Surrogate-model predictions

One Sc atom in place of a host Zr atom and Si on the Hf sublattice side by side in HfZrO4 [Pc] (an ordered alloy) was studied in ML-HSE06 (remark: shallow levels aren't counted), where its thermodynamic charge transition level (0/-1) from the valence band equals 1.14 eV.